Estimates for ideal, clean interfaces

Fm-3m Ca(110) on P-4m2 Ga2AsP(100) [zincblende (110)]; surrogate r²SCAN+rVV10 (remark: this method failed a lab check: work of separation); interfacial work of separation 2.32 J m⁻²